Rough figures, taken from calculations and perturbed at random

Crystal & Case & Functional & Remark & Result \\
\hline
θ-Al2O3 & interstitial Hf atoms in the +2 charge state & approximate r2SCAN & r2SCAN's barrier changed by +0.30 eV from the smaller supercell to the larger, so it may not be converged in the cell's size & energy barrier for diffusion (excluding formation) (along [0 1 0]) 2.9 eV \\
Ni & substitutional Re on the Ni sublattice diffusing with a Ni vacancy, fcc & approximate r2SCAN & - & hopping barrier for long-range diffusion (in all three dimensions) 1.64 eV \\
GaP & interstitial Al atoms in the +3 charge state, zinc-blende & approximate HSE06 & - & migration barrier (in all three dimensions) 0.68 eV \\